Surrogate-model predictions

Within ML-estimated r2SCAN+rVV10, the fcc Rh(100)/TaN(10-11) (P-6m2) interface is found to have a work of separation (WoS) of 5.29 J m-2. P63/mmc MoSe2(0001) on R-3m TlSbTe2(0001) was studied in ML-estimated r2SCAN+rVV10, where its work of separation (WoS) equals 0.27 J m-2. Cmcm TaB(111) on F-43m CdTe(111)B was studied in ML-estimated r2SCAN+rVV10 (remark: this method failed a lab check: work of separation), where its work of separation (WoS) equals 1.54 J m-2. Within ML-estimated r2SCAN+rVV10, the cubic ZrRu(100)/tetragonal Sn(100) interface is found to have a work of separation (WoS) of 3.61 J m-2. Fm-3m PaN(100) on C2/c LiTa3O8(010) was studied in ML-estimated r2SCAN+rVV10 (remark: this method failed a lab check: work of separation), where its work of separation (WoS) equals 2.71 J m-2. the cubic VH2(111)/bcc Na(110) interface was studied in ML-estimated r2SCAN+rVV10, where its work of separation (WoS) equals 0.89 J m-2. P63/mmc Hf(10-10) on Fm-3m Rh(111) was studied in ML-estimated r2SCAN+rVV10, where its work of separation (WoS) equals 5.51 J m-2. Within ML-estimated r2SCAN+rVV10, the cubic TaIr3(100)/rhombohedral RbSmS2(11-20) interface (remark: this method failed a lab check: work of separation) is found to have a work of separation (WoS) of 2.08 J m-2. the tetragonal Hf3Ge2(110)/monoclinic CuAl(11-2) interface was studied in ML-estimated r2SCAN+rVV10, where its work of separation (WoS) equals 3.41 J m-2. Within ML-estimated r2SCAN+rVV10, Fm-3m Co2FeAl(111) on P4/mmm CuAu(110) is found to have a work of separation (WoS) of 3.22 J m-2. Within ML-estimated r2SCAN+rVV10, the hexagonal Ru(10-11)/cubic TbHg(110) interface is found to have a work of separation (WoS) of 3.65 J m-2. Within ML-estimated r2SCAN+rVV10, Ga(010)/KBr(110) (rock salt type) (remark: this method failed a lab check: a work of adhesion's change between two substrates) is found to have an interfacial cleavage energy of 0.4 J m-2.